Surrogate-model predictions

Crystal  Case  Functional  Remark  Result
crystalline InGaZnO4, with Ga and Zn ordered in rows  Fe_In-Si_O complex  surrogate HSE06  shallow levels aren't counted  -1/-2 level, VBM-referenced 2.94 eV
SiC  Ni in interstitial configuration, q = +1, 3C  estimated HSE06  -  diffusion barrier 1.9 eV